Estimates, from a fitted model

Columns: ML-estimated mean atomic volume [Å³]; ML-estimated ΔH_f [eV/atom]; ML-estimated thermal conductivity [W m⁻¹ K⁻¹]
La0.96Mg2TaNi0.04P4 = 21 -0.99 2.40
Fe1.58Cr0.42O3 = 10.2 -1.84 7.3
Nd4P5Ge4O22 = 12.9 -2.82 2.84
Rb2LiSmB2O6 = 14.2 -2.79 1.34
CaGeH2S4 = 18.9 -0.87 1.79
Zr2GdCo (space group #63) = 22 -0.21 9.9
LiCoCl4 = 21 -1.30 1.61
FeSb2O5 = 13.0 -1.56 3.67
Rb2Co3F24 = 14.7 -1.39 1.17
ordered CsTe0.5S1.5 (space group #14) = 36 -0.88 0.59
ordered Ba0.5Sr0.5Te = 39 -1.99 3.00
Ca2Nd2Co3MoO12 = 11.8 -2.53 1.89
InFeCl3 = 25 -1.10 0.97
TbHfAu3 = 19.8 -0.77 17.4
HIrS3C8N2F6 = 15.0 -0.54 1.78
ClO (chlorine monoxide) = 21 -0.15 2.28
Li3Ga21Sn3Pb = 20 -0.14 21.3
Na4P3 = 22 -0.52 1.63
NaSiNO (space group #29) = 11.7 -1.97 7.0
Rb2Na3InMoO7 = 15.9 -1.99 1.19
B4H2S5 (space group Pnma) = 17.7 -0.40 7.5
Ni2Br3O4 = 17.0 -0.58 3.96
K2Bi3TaO8 = 16.6 -1.91 0.97
KCa2C2O6F = 13.2 -2.59 1.64
KH3Pt (space group #62) = 13.7 -0.31 4.27
ScH2PbS2F3 = 15.4 -1.94 1.13
AgS5Si10 = 20 -0.34 3.99
CeBe4Ni2Ge2C2 = 11.6 -0.43 10.6
LaGaMoO6 = 13.2 -2.62 2.87
CsSrH6N3 = 13.1 -0.48 1.72
RbNiI3 = 35 -0.86 0.67
GdMgN2O = 11.8 -1.85 4.89